Rough figures, taken from calculations and perturbed at random

According to approximate DFT-HSE06, the N_O–F_O pair in monoclinic ZrO2 (P21/c) has a transition level above valence band (+3/0) of 2.03 eV.
According to approximate DFT-HSE06, the Y_Hf–Mg_Hf pair in monoclinic HfO2 (remark: the host may rearrange around Mg_Hf–Y_Hf(+1)) has a transition level above valence band (+1/0) of 0.72 eV.
According to approximate DFT-HSE06, the Mg_Al–C_O pair in alpha-Al2O3 (R-3c) has a transition level above valence band (0/-1) of 2.92 eV.
According to approximate DFT-HSE06, the Ti_Hf–Sr_Hf pair in hafnium zirconium oxide (HfZrO4) (Pc) (ordered alloy) (remark: the host may rearrange around Sr_Hf–Ti_Hf(+1); a lower state of Sr_Hf–Ti_Hf(+1) may be missing; the host may rearrange around Sr_Hf–Ti_Hf(0)) has a transition level above valence band (+1/0) of 1.16 eV.
At the approximate DFT-HSE06 level, Al on Si's site next to Se on Si's site in diamond cubic Si (Fd-3m) shows a transition level above valence band (+1/0) of 0.75 eV.